CdAg4P12 in Pbcn, Ge_P | ML-r²SCAN with HSE06 band edges (remark: further charges may be stable) | acceptor ionization energy (0/−): 0.08 eV